TlBa2FeO5 (space group Ima2) was studied in ML-HSE06, where its predicted band gap equals 1.85 eV.
Within ML-r²SCAN, ordered Cs$_{0.4}$Rb$_{0.6}$YF$_{4}$ (space group #1) is found to have a B$_{0}$ of 48.7 GPa.
A (110) slab of Mo$_{5}$Ta (space group #65) was studied in ML-r²SCAN, where its surface formation energy equals 3.36 J/m².
the In$_{0.3125}$Ga$_{0.6875}$Sb/In$_{0.625}$Al$_{0.375}$Sb heterojunction (substrate: In$_{0.8125}$Al$_{0.1875}$Sb(001)) was studied in ML-HSE06 + SOC (remark: this method failed a lab check), where its E$_{v}$(In$_{0.3125}$Ga$_{0.6875}$Sb) - E$_{v}$(In$_{0.625}$Al$_{0.375}$Sb) equals 0.28 eV.